Estimated by a model fitted to DFT

Q: What does ML-predicted r2SCAN+rVV10 give for Fm-3m Rh(111) on R32 Ni3S2(21-31)?
A: The work of separation is 2.57 J/m².

Task: estimate the ML-predicted r2SCAN+rVV10 result for Pm-3m SrHg(100) on C2/c Y2MoO6(100) (remark: this method failed a lab check: work of separation).
Answer: work of separation 2.16 J/m²

Q: What does ML-predicted r2SCAN+rVV10 give for cubic HfPdSn(100) on a cubic silicon(100) substrate?
A: The work of separation is 2.46 J/m².

Task: estimate the ML-predicted r2SCAN+rVV10 result for hexagonal cadmium(0001) on a perovskite Ti3AlN(111) substrate.
Answer: work of separation 2.2 J/m²

Q: What does ML-predicted r2SCAN+rVV10 give for cubic Mo3Ge(100) on a cubic potassium chloride (100) substrate (remark: this method failed a lab check: work of separation)?
A: The work of separation is 0.61 J/m².

Task: estimate the ML-predicted r2SCAN+rVV10 result for fcc palladium(100) on a tetragonal rubidium tetrafluoroaluminate (001) substrate (remark: this method failed a lab check: work of separation).
Answer: work of separation 0.17 J/m²

Task: estimate the ML-predicted r2SCAN+rVV10 result for face-centered cubic silver(111) on a monoclinic Al2Ge2O7(110) substrate (remark: this method failed a lab check: work of separation).
Answer: work of separation 0.9 J/m²

Task: estimate the ML-predicted r2SCAN+rVV10 result for orthorhombic yttrium orthoaluminate (100) on a rhombohedral aluminum fluoride (01-12) substrate.
Answer: work of separation 1.66 J/m²